Predictions of a model fitted to DFT (not calculations).

Formula  Functional  Grain-boundary segregation free energy ΔG_seg [eV]
B dissolved in Al at 900 K  ML-r2SCAN  -0.75
In in Ta at 600 K  ML-r2SCAN  -0.36
Mg dissolved in Ru at 850 K  ML-r2SCAN  -0.56
Sr dissolved in Cu at 650 K  ML-r2SCAN  -1.96
Ba dissolved in Ta at 800 K  ML-r2SCAN  -1.67
P dissolved in Pd at 500 K  ML-r2SCAN  -1.32
H dissolved in Ti at 850 K  ML-r2SCAN  0.01
H dissolved in Pt at 550 K  ML-r2SCAN  -0.14
Li dissolved in Cu at 750 K  ML-r2SCAN  -0.23
Bi dissolved in Cu at 900 K  ML-r2SCAN  -1.00
Si dissolved in Pd at 550 K  ML-r2SCAN  -0.94
La dissolved in W at 600 K  ML-r2SCAN  -2.70